Estimated by a model fitted to DFT

* bixbyite In2O3 (Ia-3), potassium on the indium site paired with tungsten on the indium site: estimated HSE06 energy released by the reaction K_In(-1) + W_In(+3) → K_In–W_In(+2) 1.66 eV
* 4H-SiC, nearest-neighbour configuration of substitutional P on the Si site and a single Si vacancy: estimated HSE06 pair binding energy for a Fermi level at mid-gap 0.66 eV
* wurtzite GaN, single Cl atom replacing N next to Ta on the Ga sublattice: estimated HSE06 pair binding energy (Cl_N(0) + Ta_Ga(0) → Cl_N–Ta_Ga(0)) 0.67 eV
* zinc-blende GaP, As substituting for Ga in the first coordination shell of an interstitial H atom: ML-predicted HSE06 binding energy (positive if they attract) (As_Ga(0) + H_i(-1) → As_Ga–H_i(-1)) 0.7 eV